A machine-learned model estimated all of the following values to approximate the stated functional; they are not calculations or measurements. Some random noise has been added.

ML-estimated HSE06 pair binding energy (neutral pair from neutral constituents, energy released on pairing) for the O–Ca complex (ON–CaSi) in β-trisilicon tetranitride: 5.7 eV.
For the tantalum-arsenic pair (TaIn–AsP) in zinc-blende InP, the pair binding energy (positive means attraction) for neutral pair from neutral constituents at the ML-estimated HSE06 level of theory is 0.08 eV.
ML-estimated HSE06 puts the binding energy (positive if they attract) (between neutral defects) for a magnesium–palladium defect pair (Mg(Zr)–Pd(i)) in zircon (ZrSiO4) at 6.3 eV.
The binding energy (positive if they attract) (between neutral defects) obtained with ML-estimated HSE06 for interstitial boron next to interstitial carbon in zinc blende ZnTe is 4.3 eV.
For a system consisting of interstitial N next to interstitial Ni in wurtzite GaN (P63mc), the ML-estimated HSE06 binding energy of the complex (neutral defects, energy cost of separating the pair) is about 3.29 eV.
The ML-estimated HSE06 number for the binding energy (positive if they attract) (between neutral defects) of interstitial Cu next to interstitial Zr in HfZrO4 (Pc, an ordered alloy) is about -0.6 eV.
Within the ML-estimated HSE06 approximation, the binding energy for neutral defects (positive if bound) for the (Ru_Y–V_Y) defect complex in cubic yttrium(III) oxide (Ia3̄, cubic) takes the value about 1.9 eV.
The entry for the P_O-Naᵢ associate in cuprite Cu₂O records the ML-estimated HSE06 binding energy E_b (neutral defects, energy cost of separating the pair) as 1.5 eV.
What does ML-estimated HSE06 give for the complex binding energy for neutral pair from neutral constituents (positive if bound) of the Cd-O pair (Cd_B–O_i) in zinc-blende BAs? 0.7 eV.
The value we adopt for the ML-estimated HSE06 neutral-pair binding energy (positive when the pair is more stable than its separate neutral parts) of an extra hafnium atom on the monolayer with selenium on the S sublattice as its nearest neighbour in ML tungsten disulfide is -0.7 eV.
As for a vacancy–Ge defect pair (V_Te–Ge_Zn) in cubic zinc telluride, the binding energy (positive if they attract) (between neutral defects) with ML-estimated HSE06 comes out at 1.7 eV.
We consider the sulfur-sodium pair (S_P–Naᵢ) in zinc-blende InP (F-43m), for which the ML-estimated HSE06 binding energy (positive if they attract) (between neutral defects) is 0.84 eV.
In this work, the pairing energy (neutral defects, energy released on pairing) for the $\mathrm{Bi_{O}}$-$\mathrm{Ti_{i}}$ complex in sinoite (disilicon dinitride oxide) at the ML-estimated HSE06 level is 3.99 eV.
For the Zn_i–Sc_Ti pair in tetragonal STO (I4/mcm), the association energy (energy cost of separating the pair) for neutral defects expected from ML-estimated HSE06 is about 3.3 eV.
For Te on O's site next to interstitial Ti in cubic Y2O3 (Ia-3), ML-estimated HSE06 gives the pairing energy (isolated defects minus complex) for neutral defects as 0.7 eV.
